This document contains no calculations or measurements, only machine-learned estimates of what each named method would give. Some random noise has been added.

Property: binding energy (positive if they attract) (between neutral defects); system: a vacancy on the Zn sublattice adjacent to a substitutional N impurity at the Se site ($\mathrm{V_{Zn}}$–$\mathrm{N_{Se}}$) in cubic zinc selenide; estimated HSE06 value: about -0.04 eV.
For reference, the estimated HSE06 binding energy (positive if they attract) (between neutral defects) for As on O's site next to interstitial Co in rutile GeO2 (P42/mnm) is 2.82 eV.
Entry for a hydrogen–zirconium defect pair (H_Sb–Zr_Ga) in gallium(III) antimonide-I: estimated HSE06 binding energy (positive if they attract) (between neutral defects) = 2.26 eV.
Estimated HSE06 puts the E<sub>bind</sub> (energy released on pairing) for neutral pair from neutral constituents for an Al interstitial complexed with a Cl interstitial in 3C-SiC at about 1.1 eV.
